Values estimated by a neural network for real and hypothetical materials (not first-principles results).

| Crystal | Space group | Case | Theory | Remark | Result |
|---|---|---|---|---|---|
| Cs₂CaYbBi₂ | P-4m2 | V_Yb, Δμ at the growth limit of lowest defect ΔHf | ML-r2SCAN+rVV10 with HSE06 band edges | further charges may be stable | formation energy (EF = Eg/2) 1.22 eV |
| MgSiAs2 | P-4m2 | Si vacancy, in the growth that favours it most | ML-r2SCAN+rVV10 with HSE06 band edges | further charges may be stable | formation energy (EF = Eg/2) 2.04 eV |
| TiFeRuSi | F-43m | P_Si, Δμ at the growth limit of lowest defect ΔHf | ML-r2SCAN with HSE06 band edges | further charges may be stable | formation energy (EF = Eg/2) 1.81 eV |
| Ac₄Nd₂O₉ | P-1 | Ca_Nd, Δμ at the growth limit of lowest defect ΔHf | ML-r2SCAN with HSE06 band edges | further charges may be stable | formation energy (EF = Eg/2) -0.14 eV |
| BaCuSeF | P4/nmm | Br_Se, Δμ at the growth limit of lowest defect ΔHf | ML-r2SCAN with HSE06 band edges | further charges may be stable | formation energy (EF = Eg/2) 1.71 eV |
| RhSbP | P2₁/c | C_P, Δμ at the growth limit of lowest defect ΔHf | ML-r2SCAN with HSE06 band edges | further charges may be stable | formation energy (EF = Eg/2) 3.20 eV |
| Y₆NpO₁₂ | R-3 | Yᵢ, Δμ at the growth limit of lowest defect ΔHf | ML-r2SCAN with HSE06 band edges | further charges may be stable | formation energy (EF = Eg/2) 2.20 eV |
| MgAl₄S₇ | Pmn2₁ | V_Al, Δμ at the growth limit of lowest defect ΔHf | ML-r2SCAN+rVV10 with HSE06 band edges | further charges may be stable | formation energy (EF = Eg/2) 1.76 eV |
| InGaAlSb₃ | Imm2 | Pt_Al, Δμ at the growth limit of lowest defect ΔHf | ML-r2SCAN+rVV10 with HSE06 band edges | further charges may be stable | formation energy (EF = Eg/2) 2.68 eV |
| Cu2SiSe3 | Cmc21 | interstitial H | an ML model of the study of a defect (r2SCAN+rVV10, against HSE06's band edges) | further charges may be stable | E_f(defect) at EF = (EV + EC)/2 for the most favorable chemical potentials 1.29 eV |
| MgGeO₃ | Cmcm | Hᵢ | an ML model of the study of a defect (r2SCAN, against HSE06's band edges, with one trapped carrier's self-interaction removed) | further charges may be stable | E_f(defect) at EF = (EV + EC)/2 for the most favorable chemical potentials 0.57 eV |
| wakefieldite (YVO₄) | - | Nd_Y | an ML model of the study of a defect (r2SCAN+rVV10, against HSE06's band edges, with one trapped carrier's self-interaction removed) | further charges may be stable | E_f(defect) at EF = (EV + EC)/2 for the most favorable chemical potentials 0.22 eV |
| MgIn₂Se₂O₂ | P1 | N_Se, Δμ at the growth limit of lowest defect ΔHf | ML-r2SCAN+rVV10 with HSE06 band edges | further charges may be stable | formation energy (EF = Eg/2) 3.23 eV |
| SrTa₂O₆ | P4₂/mnm | V_Ta, Δμ at the growth limit of lowest defect ΔHf | ML-r2SCAN with HSE06 band edges | further charges may be stable | formation energy (EF = Eg/2) 4.99 eV |
| Ba₂Si₃O₈ | P2₁ | Hᵢ, Δμ at the growth limit of lowest defect ΔHf | ML-r2SCAN with HSE06 band edges | further charges may be stable | formation energy (EF = Eg/2) 1.06 eV |
| NdPaO₄ | I4₁/amd | Bᵢ | an ML model of the study of a defect (r2SCAN, against HSE06's band edges) | further charges may be stable | E_f(defect) at EF = (EV + EC)/2 for the most favorable chemical potentials -0.53 eV |